Estimates for ideal, clean interfaces

C11b TaNi2 (001) on cubic HfN (100) | estimated r²SCAN+rVV10 | work of separation W_sep: 4.22 J m-2
hexagonal NbB2 (10-11) on chalcopyrite AgAlTe2 (110) | estimated r²SCAN+rVV10 (remark: this method failed a lab check: work of separation) | work of separation W_sep: 0.97 J m-2
Pm-3m TmTl(110) on P42/mnm ZnF2(100) | estimated r²SCAN+rVV10 (remark: this method failed a lab check: work of separation) | work of separation W_sep: 2.05 J m-2
P21/m TaS3(10-2) on P63/mmc CuS(0001) | estimated r²SCAN+rVV10 | work of separation W_sep: 0.5 J m-2
tetragonal MoSi2 (101) on cubic CsPbBr3 (100) | estimated r²SCAN+rVV10 (remark: this method failed a lab check: work of separation) | work of separation W_sep: 0.72 J m-2
Cmcm YGe3(021) on Fm-3m Ag(110) | estimated r²SCAN+rVV10 | work of separation W_sep: 1.75 J m-2
Pm-3n Mo3Si(111) on Fm-3m ThO2(111) | estimated r²SCAN+rVV10 (remark: this method failed a lab check: work of separation) | work of separation W_sep: 2.23 J m-2
orthorhombic V3B4 (001) on pyrite-type PtAs2 (100) | estimated r²SCAN+rVV10 (remark: this method failed a lab check: work of separation) | work of separation W_sep: 3.28 J m-2